Machine-learning estimates, not calculations

Crystal & Functional & Remark & Work of separation [J/m²] \\
\hline
P6/mmm SrPd5(0001) on P-3m1 MgO2H2(0001) & surrogate r2SCAN+rVV10 & this method failed a lab check: work of separation & 0.61 \\
cubic YZn(100)/tetragonal PbClF(001) junction & surrogate r2SCAN+rVV10 & this method failed a lab check: work of separation & 1.5 \\
cubic YZn(100)/cubic Nb$_3$Ge(100) junction & surrogate r2SCAN+rVV10 & - & 3.54 \\
α-Al(110)/hexagonal YGa$_2$(0001) junction & surrogate r2SCAN+rVV10 & - & 2.16 \\
fcc Pd(110)/trigonal CaI$_2$(0001) junction & surrogate r2SCAN+rVV10 & this method failed a lab check: work of separation & 0.73 \\
P63mc Ru7B3(0001) on Pm-3m PrMg(100) & surrogate r2SCAN+rVV10 & - & 4.14 \\
CsCl-type PrHg(110)/double perovskite Ca$_3$WO$_6$(010) junction & surrogate r2SCAN+rVV10 & this method failed a lab check: work of separation & 1.63 \\
P6/mmm HfB2(0001) on I4/mmm TiAl3(001) & surrogate r2SCAN+rVV10 & - & 5.26 \\
tetragonal MoO$_2$(100)/orthorhombic ZrSi(111) junction & surrogate r2SCAN+rVV10 & - & 2.14 \\
ZrSi(010) on Cs2PtCl6(100) & surrogate r2SCAN+rVV10 & this method failed a lab check: work of separation & 0.25 \\
monoclinic V$_2$O$_5$(001)/cubic Rb$_2$PbCl$_6$(111) junction & surrogate r2SCAN+rVV10 & - & 0.18 \\
Td-WTe$_2$(001)/cubic CdTe(110) junction & surrogate r2SCAN+rVV10 & this method failed a lab check: work of separation & 0.22 \\
P63/mmc AlTi4N3(0001) on Cmcm Pd3Te2(010) & surrogate r2SCAN+rVV10 & - & 3.74 \\
bcc Nb(100)/hexagonal CdSe(11-20) junction & surrogate r2SCAN+rVV10 & this method failed a lab check: work of separation & 2.31 \\
F-43m TiCoSb(110) on Fm-3m K2Te(111) & surrogate r2SCAN+rVV10 & - & 0.54 \\
CsCl-type NdHg(110)/hexagonal Hf$_5$Si$_3$(10-10) junction & surrogate r2SCAN+rVV10 & - & 2.79 \\
hexagonal Pt$_2$B(0001)/orthorhombic SrCaSn(001) junction & surrogate r2SCAN+rVV10 & this method failed a lab check: work of separation & 2.47 \\
triclinic Te$_3$SeO$_8$(001)/monoclinic MgV$_2$O$_6$(001) junction & surrogate r2SCAN+rVV10 & - & 0.58 \\
oP$_{10}$-CrB$_4$(001)/tetragonal La$_2$Pd$_2$O$_5$(110) junction & surrogate r2SCAN+rVV10 & this method failed a lab check: work of separation & 2.1 \\
B2 TiRe(100)/fluorite-type PtIn$_2$(110) junction & surrogate r2SCAN+rVV10 & - & 3.15 \\
fcc Pd(110)/monoclinic Pd$_7$Se$_2$(001) junction & surrogate r2SCAN+rVV10 & - & 2.95 \\
monoclinic NbSb$_2$(20-1)/trigonal La$_2$O$_3$(01-11) junction & surrogate r2SCAN+rVV10 & this method failed a lab check: work of separation & 0.77 \\
interface between Ca(111) and baddeleyite-type HfO$_2$(001) & surrogate r2SCAN+rVV10 & this method failed a lab check: a work of adhesion's change between two substrates & 1.75 \\
trigonal PtSe$_2$(0001)/cubic Rb$_2$TeCl$_6$(111) junction & surrogate r2SCAN+rVV10 & this method failed a lab check: work of separation & 0.28 \\
hexagonal Ta$_2$GaC(0001)/hexagonal LaZn$_5$(10-10) junction & surrogate r2SCAN+rVV10 & - & 3.66 \\
orthorhombic NiGe(101)/monoclinic Ni$_3$Sn$_4$(20-1) junction & surrogate r2SCAN+rVV10 & - & 2.39 \\
I-42d CuAlS2(101) on P63mc BeO(10-10) & surrogate r2SCAN+rVV10 & - & 0.47 \\
enargite Cu$_3$AsS$_4$(110)/enargite-type Cu$_3$PSe$_4$(110) junction & surrogate r2SCAN+rVV10 & - & 0.63 \\
interface between La(111) and Ti-terminated Ti$_5$Si$_3$(10−11) & surrogate r2SCAN+rVV10 & this method has passed no lab check, and failed one on pairs that react & 2.6 \\
P-6m2 TaN(10-10) on I4/mmm In(101) & surrogate r2SCAN+rVV10 & - & 0.98 \\
I4/m Nb5Te4(100) on P4132 Nb3Al2C(100) & surrogate r2SCAN+rVV10 & - & 1.63 \\
cubic PbSe(100)/rhombohedral KLaS$_2$(0001) junction & surrogate r2SCAN+rVV10 & - & 0.22 \\